# Values estimated by a neural network for real and hypothetical materials (not first-principles results)

ML-r2SCAN+rVV10 shifted to the HSE06 gap run on CePtBr6 (cerium platinum bromide) (C2/m, monoclinic) finished: birefringence in the long-wavelength limit = 0.37
ML-DFT-HSE06 run on KRb3Mo2F12 (P1) finished: reflectance in the transparent region below the gap = 0.0340
ML-DFT-r2SCAN run on Hf7TiSe16 (P-1) finished: frequency of the strongest IR mode = 108 cm^-1
ML-DFT-r2SCAN run on SrLaMg3RuPd2 (P4/mmm) finished: largest site-resolved magnetic moment = 0.40 μB
ML-DFT-r2SCAN run on GaFe2P2 (gallium iron phosphide) (I4/mmm, tetragonal) finished: magnitude of the spin polarization at the Fermi level = 0.5 %
ML-DFT-r2SCAN run on Bi2PdO4 (bismuth palladium oxide) (P4/ncc, tetragonal) finished: Poisson's ratio σ = 0.315
ML-DFT-r2SCAN run on Mn5Al2Si (Pbam) finished: unscreened Drude plasma energy = 2.70 eV
ML-DFT-r2SCAN run on Pd2Sb (palladium antimonide) (Pnma, orthorhombic) finished: vibrational energy at 0 K = 20.8 meV per atom
ML-DFT-r2SCAN run on Y2MgPt4Si3 (P-4m2) finished: elastic stiffness constant C33 = 200 GPa
ML-DFT-r2SCAN run on Nb2TaAlP8 (niobium tantalum aluminum phosphide) (P6/mmm, hexagonal) finished: total solar absorptance of an opaque surface = 50.1 %
ML-DFT-r2SCAN run on Th7Os3 intermetallic (P63mc, hexagonal) finished: T_vis of a 10 nm film = 18.0 %
ML-DFT-r2SCAN run on Nb12GaSb3 (niobium gallium antimonide) (Pmmm, orthorhombic) finished: volume-normalized absorption cross section of a small nanosphere in water (700–1350 nm) = 3.90 μm²/μm³
ML-DFT-r2SCAN run on FePd2Si3 (P-3m1) finished: spontaneous magnetization = 0.003 T
ML-GW (G0W0 from r2SCAN) run on CaAgP (calcium silver phosphide) (P63/mmc, hexagonal) finished: predicted minimum direct band gap with spin-orbit coupling = 0.85 eV
ML-r2SCAN+rVV10 with HSE06 band edges run on P3121 GeO2(10-10) on P63mc ZnO(0001)B, fit 2 finished: conduction band offset ΔE_c (positive if lower in ZnO) = 1.42 eV
ML-r2SCAN shifted to the HSE06 gap + SOC run on Hf2Ru2BiAs (Pm) finished: maximum theoretical PV efficiency for a 0.5-micrometer-thick absorber (direct absorption only) = 17.1 %
ML-DFT-r2SCAN run on Be2SiO4 (R-3) finished: phonon contribution to the Helmholtz free energy (T = 200 K) = 108.3 meV per atom
ML-r2SCAN+rVV10 run on NaF (001)–La (001) interface finished: interfacial distance = 2.89 Å
ML-r2SCAN shifted to the HSE06 gap run on Rh4Ag4NiSr3F24 (I222, orthorhombic) finished: optical absorption edge at 10 μm⁻¹ (direct transitions only) = 3.93 eV
ML-DFT-r2SCAN run on BaNZn3 (Imma, orthorhombic) finished: reflectance at a wavelength of 450 nm = 36.1 %
ML-DFT-r2SCAN run on Ca6Ag5In intermetallic (Immm, orthorhombic) finished: interband imaginary permittivity ε″ at 1.5 eV = 5.28
ML-DFT-r2SCAN run on NiRh3Al5O (P-4m2) finished: magnetic energy difference ΔE = E_other − E_FM (lowest-energy other order) = 1 meV per magnetic atom
ML-DFT-r2SCAN run on KCu2Se4 (potassium copper selenide) (I-42m, tetragonal) finished: reflectance at a wavelength of 550 nm = 29.1 %
ML-r2SCAN+rVV10 run on Ni3B (010)/ScPdSb (110) finished: shortest nearest-neighbour distance across the interface = 2.36 Å
ML-DFT-r2SCAN run on Sc4PaTl3Te10 (scandium protactinium thallium telluride) (Ima2, orthorhombic) finished: specific isochoric heat capacity c_v at T = 298 K = 0.190 J g⁻¹ K⁻¹
ML-r2SCAN+U run on MgCu3Ni4F16 (P-1) finished: mass per unit volume = 4.68 g/cc
ML-DFT-r2SCAN run on LiGd2DyO6 (P21/c), at 300 K finished: off-diagonal contribution to lattice thermal conductivity in percent = 17.4
ML-r2SCAN shifted to the HSE06 gap run on SrSc2O4 (Pnma) finished: maximum theoretical PV efficiency for a 0.5-micrometer-thick absorber (direct absorption only) = 0.0 %
ML-DFT-r2SCAN run on CoCu3 intermetallic (C2/m, monoclinic) finished: universal elastic anisotropy (A_U) = 1.69
ML-DFT-r2SCAN run on Ni12ZnGe3N4 (P42/mcm, tetragonal) (remark: probably metallic, and in good metals electrons carry most of the heat) finished: glass limit of κ_lat = 1.36 W/mK
ML-DFT-HSE06 run on CsRbSr3I8 (cesium rubidium strontium iodide) (P42/nmc, tetragonal) finished: predicted minimum direct band gap with spin-orbit coupling = 4.48 eV
ML-r2SCAN shifted to the HSE06 gap run on GdNa2ScO4 (gadolinium sodium scandium oxide) (P-3m1, trigonal) finished: optical absorption edge at 1 μm⁻¹ (direct transitions only) = 5.62 eV